Machine-learning estimates, not calculations

monoclinic HfO₂, P(Hf)-Mg(Hf) pair | ML-estimated hybrid DFT (HSE06) | Eb for n-type limit, EF = Ec (positive if bound): -0.76 eV